Estimates, from a fitted model

For each compound: ML-estimated work function Φ [electron-volts]; ML-estimated shear modulus [GPa]; ML-estimated enthalpy of formation [eV per atom]; ML-estimated thermal conductivity [W/(m K)]; ML-estimated Debye temperature [K]
ErSeCl | 4.95 18.2 -2.31 3.17 197
NbAg2 | 4.43 54 0.13 47.4 284
Sb1.92Bi0.08Te3 | 5.03 18.6 -0.13 1.23 164
Ta0.4Zr0.6C | 3.62 200 -0.99 32.0 648
Ga3Os2 | 4.27 92 -0.22 17.4 353
Nb2.6As1.4 | 4.06 87 -0.59 8.6 380
Er2Se3S12 | 5.24 11.6 -0.66 1.36 199
Zn1.49Sn0.51N2 | 4.73 71 -0.12 23.3 464
ScN2 | 3.44 115 -1.16 23.3 719
Ca0.92Pd0.08 | 2.77 8.6 -0.17 49.1 213
Ce0.85La0.15B6.2 | 2.50 120 -0.55 41.7 690
Tl6Cd3HgTe7 | 4.81 11.7 -0.33 0.328 117
CaSH4 | 4.39 24.1 -0.67 3.43 443
Ba2C (No. 166) | 2.01 8.2 -0.03 1.53 128
Er1.9Ce0.1Ge2Mg | 3.72 57 -0.80 8.5 321
SnPbO2 (No. 62) | 4.76 23.5 -1.37 2.58 236
AgSbSe3 | 5.42 14.3 -0.17 0.491 170
CuBi(AsSe3)2 | 5.30 14.0 -0.19 0.95 175
La4N2O2S | 3.36 40.3 -2.65 2.16 283
La0.63Sr0.37MnO3 | 4.69 80 -2.83 9.2 482
EuB5.77Ni0.1 | 3.66 100 -0.55 16.7 614
CuBi2S4 | 5.19 18.4 -0.35 0.71 195
Rb6Te3I19Br | 4.99 6.3 -0.81 0.417 110
Si0.7Sb0.3 | 4.67 38.2 0.05 9.2 330
ZrGa12 | 4.32 32.5 -0.20 24.8 269
Hf6Te2SeC | 3.95 57 -0.93 7.6 240
Sr0.5La0.5B6 | 2.63 150 -0.47 40.2 846
Li2.8Zn4.2Mg3 | 3.48 27.8 -0.17 74 364
Mg2O | 3.55 49.2 -1.95 59 621
CaSb4 | 4.35 18.0 -0.42 6.7 189
Zr2Xe | 2.97 29.3 -0.49 11.4 224
BaGd3 | 2.65 13.7 -0.02 3.99 137